Output of a DFT surrogate for known or invented materials

[ML-r2SCAN + spin-orbit coupling] GaSI2 [Cmm2]: r²SCAN bandgap including SOC = 1.84 eV
[ML-r2SCAN + spin-orbit coupling] LiIn4AgAs2S4 [I-4m2]: r²SCAN bandgap including SOC = 0.53 eV
[ML-r2SCAN + spin-orbit coupling] Cs2CeBr2Cl4 [Pnna]: r²SCAN bandgap including SOC = 1.43 eV
[ML-r2SCAN + spin-orbit coupling] CaMgO3 [P6_3mc]: r²SCAN bandgap including SOC = 3.25 eV
[ML-r2SCAN + spin-orbit coupling] Li14H18BrNO3 [P-1]: r²SCAN bandgap including SOC = 4.35 eV
[ML-r2SCAN + spin-orbit coupling] MgGaLaO4 [Cmcm]: r²SCAN bandgap including SOC = 3.58 eV
[ML-r2SCAN + spin-orbit coupling] LiAgGaF5 [C2/c]: r²SCAN bandgap including SOC = 2.88 eV
[ML-r2SCAN + spin-orbit coupling] K3PdH5 [P4/mbm]: r²SCAN bandgap including SOC = 3.29 eV
[ML-r2SCAN + spin-orbit coupling] BaLuTl2SBr5 [C2/m]: r²SCAN bandgap including SOC = 3.14 eV
[ML-r2SCAN + spin-orbit coupling] La2TiMoO8 [I-4]: r²SCAN bandgap including SOC = 3.33 eV
[ML-r2SCAN + spin-orbit coupling] Cs2H2Br3F [Fmm2]: r²SCAN bandgap including SOC = 4.80 eV
[ML-r2SCAN + spin-orbit coupling] Cs2LiTlBr6 [Fm-3m]: r²SCAN bandgap including SOC = 0.91 eV
[ML-r2SCAN + spin-orbit coupling] CoCuV2O8 [I-4m2]: r²SCAN bandgap including SOC = 0.33 eV
[ML-r2SCAN + spin-orbit coupling] Be2GeON2 [Pmc21]: r²SCAN bandgap including SOC = 4.43 eV
[ML-r2SCAN + spin-orbit coupling] N16H10 [P2_1/c]: r²SCAN bandgap including SOC = 5.58 eV
[ML-r2SCAN + spin-orbit coupling] K6SeS2 [P31m]: r²SCAN bandgap including SOC = 2.32 eV
[ML-r2SCAN + spin-orbit coupling] AgTiO2F [R-3m]: r²SCAN bandgap including SOC = 1.94 eV
[ML-r2SCAN + spin-orbit coupling] Bi4O3(AlO3)2 [P21/c]: r²SCAN bandgap including SOC = 2.69 eV
[ML-r2SCAN + spin-orbit coupling] HfZrSn4S6O6 [I-42d]: r²SCAN bandgap including SOC = 1.83 eV
[ML-r2SCAN + spin-orbit coupling] RbNaTlBi [R3m]: r²SCAN bandgap including SOC = 0.14 eV
[ML-r2SCAN + spin-orbit coupling] Sc2CuTiO6 [P2_1/c]: r²SCAN bandgap including SOC = 1.22 eV
[ML-r2SCAN + spin-orbit coupling] Gd2Mo3O12 [P6_3/mmc]: r²SCAN bandgap including SOC = 4.11 eV
[ML-r2SCAN + spin-orbit coupling] RbSb(AsO4)2 [P-3]: r²SCAN bandgap including SOC = 3.28 eV
[ML-r2SCAN + spin-orbit coupling] SiH30PbC16N16 [P-1]: r²SCAN bandgap including SOC = 3.64 eV
[ML-r2SCAN + spin-orbit coupling] Rb6Na3Rh3C4Cl30 [P-3m1]: r²SCAN bandgap including SOC = 1.66 eV
[ML-r2SCAN + spin-orbit coupling] Zn4Fe3Ni3O14 [Pnma]: r²SCAN bandgap including SOC = 0.31 eV
[ML-r2SCAN + spin-orbit coupling] TlCu2TaSe4 [Cmme]: r²SCAN bandgap including SOC = 1.47 eV
[ML-r2SCAN + spin-orbit coupling] K2Tl2MnCl6 [C2/m]: r²SCAN bandgap including SOC = 3.40 eV
[ML-r2SCAN + spin-orbit coupling] K4MoSe2S2 [P-1]: r²SCAN bandgap including SOC = 0.83 eV
[ML-r2SCAN + spin-orbit coupling] KAg2PO4 [I-42m]: r²SCAN bandgap including SOC = 1.32 eV
[ML-r2SCAN + spin-orbit coupling] CsRb2AlS3 [Fmm2]: r²SCAN bandgap including SOC = 3.39 eV
[ML-r2SCAN + spin-orbit coupling] Hf(HAsO3)2 [Iba2]: r²SCAN bandgap including SOC = 4.75 eV